NiTeO₃ (space group Im3̄m, no. 229)
functional: ML-r²SCAN
hole mass: 2.00 m_e

Ba₂ZrO₄ (space group I4/mmm, no. 139)
functional: ML-r²SCAN
hole mass: 2.03 m_e

Ti₃Al₃In₃Ga₃O₁₆ (space group I4̄2d, no. 122), neutral O-site vacancy, under oxygen-rich conditions
functional: ML-r²SCAN
formation energy: 4.59 eV

Ba₃In₂O₆ (001) [I4/mmm]/ZnAl₂O₄ (100) [Fd3̄m], fit 2
functional: ML-r²SCAN+rVV10 with HSE06 band edges
valence offset (film less substrate): 1.89 eV